Surrogate-model predictions

Q: What does estimated r²SCAN+rVV10 give for P4/mmm TiAlN2(001) [rock salt (100)] on Pnnm OsAs2(101) (remark: this method failed a lab check: work of separation)?
A: The interfacial work of separation is 2.26 J/m2.

Q: What does estimated r²SCAN+rVV10 give for Pm-3m SrTl(110)/Pm-3m YPt3(100)?
A: The interfacial work of separation is 3.15 J/m2.

Task: estimate the estimated r²SCAN+rVV10 result for Cmce Ga(111)/Pnma IrGe(001).
Answer: interfacial work of separation 2.22 J/m2

Q: What does estimated r²SCAN+rVV10 give for Fm-3m TbAs(100)/Cmcm NiB(010)?
A: The interfacial work of separation is 1.81 J/m2.

Q: What does estimated r²SCAN+rVV10 give for P-3m1 SrMg2Bi2(0001)/R-3m BaSiF6(11-20)?
A: The interfacial work of separation is 0.52 J/m2.

Q: What does estimated r²SCAN+rVV10 give for Pnma BaBr2(100)/R-3m BaTiF6(01-12)?
A: The interfacial work of separation is 0.41 J/m2.

Task: estimate the estimated r²SCAN+rVV10 result for Fm-3m NaI(110)/Fm-3m CaF2(110).
Answer: interfacial work of separation 0.38 J/m2

Task: estimate the estimated r²SCAN+rVV10 result for Fm-3m CrN(100)/I-4 Cu2ZnSnSe4(001).
Answer: interfacial work of separation 1.07 J/m2

Q: What does estimated r²SCAN+rVV10 give for P63/mmc Be(10-10) on C2/m NbSb2(10-1)?
A: The interfacial work of separation is 1.35 J/m2.

Q: What does estimated r²SCAN+rVV10 give for R-3m B6P(10-11) on P-1 Mg2V2O7(001)?
A: The interfacial work of separation is 2.11 J/m2.

Q: What does estimated r²SCAN+rVV10 give for Pm-3m RuAl(100)/Fdd2 Sr3As4(010) (remark: this method failed a lab check: work of separation)?
A: The interfacial work of separation is 3.57 J/m2.

Task: estimate the estimated r²SCAN+rVV10 result for Fm-3m TaC(100)/Fm-3m Cu(110).
Answer: interfacial work of separation 2.31 J/m2

Q: What does estimated r²SCAN+rVV10 give for Pm-3m NiAl(110) on P6/mmm ZrB2(0001)?
A: The interfacial work of separation is 4.19 J/m2.

Q: What does estimated r²SCAN+rVV10 give for I4/mmm Ba2SnO4(001)/Pm-3m KTaO3(110)?
A: The interfacial work of separation is 0.49 J/m2.

Task: estimate the estimated r²SCAN+rVV10 result for I4/mcm Fe2B(001)/P4/nmm CaHI(001) (remark: this method failed a lab check: work of separation).
Answer: interfacial work of separation 0.3 J/m2

Q: What does estimated r²SCAN+rVV10 give for CuZn(110) on V-ended SrVO3(001) (cubic perovskite structure) (remark: this method has passed no lab check, and failed one on pairs that react)?
A: The interfacial work of separation is 1.12 J/m2.

Q: What does estimated r²SCAN+rVV10 give for Pnma Ir2Si(001)/P-3m1 Ni2In3(0001)?
A: The interfacial work of separation is 3.1 J/m2.

Task: estimate the estimated r²SCAN+rVV10 result for Pm-3n Nb3Ge(110)/P6/mmm TaB2(10-11).
Answer: interfacial work of separation 4.31 J/m2

Q: What does estimated r²SCAN+rVV10 give for Fm-3m LaP(100)/P2_13 RuGe(100)?
A: The interfacial work of separation is 1.84 J/m2.

Task: estimate the estimated r²SCAN+rVV10 result for Fm-3m CrN(100)/I-42d MgSiAs2(101).
Answer: interfacial work of separation 1.03 J/m2

Task: estimate the estimated r²SCAN+rVV10 result for P6/mmm YCu5(10-10) on I41md NbP(101).
Answer: interfacial work of separation 3.34 J/m2

Task: estimate the estimated r²SCAN+rVV10 result for R-3m PtCoO2(01-12)/P4_2/mnm GeO2(110) (remark: this method failed a lab check: work of separation).
Answer: interfacial work of separation 1.72 J/m2

Q: What does estimated r²SCAN+rVV10 give for Ag(001)/MnP-structured NiSi(011) (remark: this method has passed no lab check, and failed one on pairs that react)?
A: The interfacial work of separation is 2.21 J/m2.

Task: estimate the estimated r²SCAN+rVV10 result for Pnma GeS(100) on R-3m SnSb2Te4(0001).
Answer: interfacial work of separation 0.32 J/m2

Task: estimate the estimated r²SCAN+rVV10 result for Fm-3m TbAs(100)/I-4 Ni3P(110).
Answer: interfacial work of separation 1.82 J/m2

Task: estimate the estimated r²SCAN+rVV10 result for I-4 ZnGa2Te4(100)/P4_2/mnm GeO2(110).
Answer: interfacial work of separation 0.23 J/m2

Task: estimate the estimated r²SCAN+rVV10 result for Pm-3m PdCu3(110) on I4/m Ti5Te4(110).
Answer: interfacial work of separation 1.84 J/m2

Task: estimate the estimated r²SCAN+rVV10 result for Cmcm ScGe(010) on Fm-3m K2O(111) (remark: this method failed a lab check: work of separation).
Answer: interfacial work of separation 0.64 J/m2

Task: estimate the estimated r²SCAN+rVV10 result for Fm-3m Pt(111)/Fddd Sc2Se3(001) (remark: this method failed a lab check: work of separation).
Answer: interfacial work of separation 1.65 J/m2

Task: estimate the estimated r²SCAN+rVV10 result for Pnma PdSi(101) on Pm-3n Mo3Si(100).
Answer: interfacial work of separation 3.85 J/m2

Q: What does estimated r²SCAN+rVV10 give for Pm-3m Cu3Au(111)/R-3m HgIn(11-20)?
A: The interfacial work of separation is 1.8 J/m2.

Q: What does estimated r²SCAN+rVV10 give for P6_3/mmc Os(10-10)/R-3m Sb2Te3(0001) (remark: this method failed a lab check: work of separation)?
A: The interfacial work of separation is 1.81 J/m2.